Estimated by a model fitted to DFT

With ML-HSE06 hybrid DFT, we obtain for Na on Si's site next to a vacancy of C in 4H-SiC (space group P63mc) a binding energy (positive if they attract) (Na_Si(-3) + v_C(0) → Na_Si–v_C(-3)) of 2.91 eV.
With ML-HSE06 hybrid DFT, we obtain for the F(N)–Sn(B) complex in h-BN a binding energy (positive if they attract) (Fermi level at the valence band's top) of -0.93 eV.
Calculations on the Cᵢ–Naᵢ complex in α-quartz SiO₂ (space group P3₂21, No. 154) with ML-HSE06 hybrid DFT yield a binding energy (positive if they attract) (Fermi level at the conduction band's bottom) of 1.43 eV.
Calculations on interstitial Cl next to interstitial N in wurtzite BeO (space group P63mc) with estimated HSE06 hybrid DFT yield a binding energy (positive if they attract) (Cl_i(-1) + N_i(-1) → Cl_i–N_i(-2)) of 0.84 eV.
With ML-HSE06 hybrid DFT, we obtain for K on In's site next to Mg on In's site in bixbyite In2O3 (space group Ia-3) a binding energy (positive if they attract) (K_In(0) + Mg_In(0) → K_In–Mg_In(0)) of 1.38 eV.
Calculations on the Ga(O)–Cᵢ complex in monoclinic ZrO₂ with estimated HSE06 hybrid DFT yield a binding energy (positive if they attract) (Fermi level at the conduction band's bottom) of 0.06 eV.
Calculations on the In(Ga)–W(Ga) complex in GaP with ML-estimated HSE06 hybrid DFT yield a binding energy (positive if they attract) (between neutral defects) of 0.07 eV.
Calculations on the Al(In)–Al(In) complex in ZnGaInO₄ (space group P2/m, No. 10) (ordered alloy phase) with estimated HSE06 hybrid DFT yield a binding energy (positive if they attract) (Al_In(0) + Al_In(+1) → Al_In–Al_In(+1)) of 0.1 eV.
Calculations on the As(O)–Ta(Hf) complex in monoclinic HfO₂ with estimated HSE06 hybrid DFT yield a binding energy (positive if they attract) (As_O(-1) + Ta_Hf(0) → As_O–Ta_Hf(-1)) of 0.5 eV.
Calculations on the Cuᵢ–Mnᵢ complex in Si with ML-predicted HSE06 hybrid DFT yield a binding energy (positive if they attract) (Fermi level at mid-gap) of 0.15 eV.
Calculations on the Nb(Y)–S(O) complex in C-type Y₂O₃ with estimated HSE06 hybrid DFT yield a binding energy (positive if they attract) (Nb_Y(+2) + S_O(0) → Nb_Y–S_O(+2)) of 0.6 eV.
With ML-HSE06 hybrid DFT, we obtain for the C(Ga)–Cuᵢ complex in GaN a binding energy (positive if they attract) (C_Ga(+1) + Cu_i(+1) → C_Ga–Cu_i(+2)) of 0.85 eV.
Calculations on the Re(Mo)–Sr(Mo) complex in 2H-MoS₂ with ML-estimated HSE06 hybrid DFT yield a binding energy (positive if they attract) (Re_Mo(+1) + Sr_Mo(-1) → Re_Mo–Sr_Mo(0)) of 0.72 eV.
With ML-HSE06 hybrid DFT, we obtain for Fe on Si's site next to Mg on Si's site in β-Si3N4 (space group P63/m) a binding energy (positive if they attract) (Fe_Si(-2) + Mg_Si(-2) → Fe_Si–Mg_Si(-4)) of -1.99 eV.
With ML-HSE06 hybrid DFT, we obtain for the Cu(Al)–W(Al) complex in alpha-Al₂O₃ a binding energy (positive if they attract) (Cu_Al(-1) + W_Al(+1) → Cu_Al–W_Al(0)) of 1.6 eV.
Calculations on the Beᵢ–Cuᵢ complex in Ge with ML-HSE06 hybrid DFT yield a binding energy (positive if they attract) (Be_i(0) + Cu_i(+1) → Be_i–Cu_i(+1)) of 0.62 eV.
With ML-estimated HSE06 hybrid DFT, we obtain for the Ge(Zr)–Se(O) complex in ordered Hf₀.₅Zr₀.₅O₂ (space group Pc, No. 7) (ordered alloy phase) a binding energy (positive if they attract) (between neutral defects) of 1.22 eV.
With ML-HSE06 hybrid DFT, we obtain for the Ti(Hf)–Feᵢ complex in HfSiO₄ (space group I4₁/amd, No. 141) a binding energy (positive if they attract) (Ti_Hf(0) + Fe_i(+3) → Ti_Hf–Fe_i(+3)) of 0.51 eV.
Calculations on the Mo(Ce)–Crᵢ complex in cubic CeO₂ with ML-estimated HSE06 hybrid DFT yield a binding energy (positive if they attract) (Mo_Ce(+2) + Cr_i(+4) → Mo_Ce–Cr_i(+6)) of -0.46 eV.
With ML-HSE06 hybrid DFT, we obtain for the Ga(P)–Sr(In) complex in InP a binding energy (positive if they attract) (Ga_P(-1) + Sr_In(-1) → Ga_P–Sr_In(-2)) of -0.23 eV.
Calculations on the Vac(Ge)–Naᵢ complex in zinc-blende Si₀.₅Ge₀.₅ (ordered alloy phase) with estimated HSE06 hybrid DFT yield a binding energy (positive if they attract) (v_Ge(-2) + Na_i(+1) → v_Ge–Na_i(-1)) of 1.49 eV.
With ML-predicted HSE06 hybrid DFT, we obtain for the Cd(Al)–Hᵢ complex in AlN a binding energy (positive if they attract) (Fermi level at the valence band's top) of 0.31 eV.
Calculations on the O(Zn)–Sc(Zn) complex in ZnO with ML-HSE06 hybrid DFT yield a binding energy (positive if they attract) (between neutral defects) of 1.48 eV.
Calculations on As-site Br neighboring Ga-site Zr in GaAs with ML-HSE06 hybrid DFT yield a binding energy (positive if they attract) (Br_As(0) + Zr_Ga(+1) + 2 e⁻ → Br_As–Zr_Ga(-1)) of 0.53 eV.
Calculations on the Naᵢ–Oᵢ complex in diamond (C) with ML-estimated HSE06 hybrid DFT yield a binding energy (positive if they attract) (between neutral defects) of 0.97 eV.
Calculations on Fe on W's site next to a vacancy of S in 2H-WS2 (space group P63/mmc) with ML-estimated HSE06 hybrid DFT yield a binding energy (positive if they attract) (Fermi level at the valence band's top) of 0.31 eV.
With estimated HSE06 hybrid DFT, we obtain for N on O's site next to interstitial F in rutile SnO2 (space group P42/mnm) a binding energy (positive if they attract) (N_O(+4) + F_i(+1) → N_O–F_i(+5)) of 1.71 eV.
With ML-estimated HSE06 hybrid DFT, we obtain for the Vac(Se)–Feᵢ complex in ZnSe a binding energy (positive if they attract) (between neutral defects) of 0.93 eV.
Calculations on the I(O)–Gaᵢ complex in β-Ga₂O₃ (space group C2/m, No. 12) with ML-predicted HSE06 hybrid DFT yield a binding energy (positive if they attract) (between neutral defects) of -0.22 eV.
Calculations on the F(N)–Oᵢ complex in sinoite (Si₂N₂O) with surrogate HSE06 hybrid DFT yield a binding energy (positive if they attract) (between neutral defects) of 5.4 eV.
With ML-estimated HSE06 hybrid DFT, we obtain for the S(Se)–Zr(W) complex in 2H-WSe₂ (space group P6₃/mmc, No. 194) a binding energy (positive if they attract) (between neutral defects) of 0.21 eV.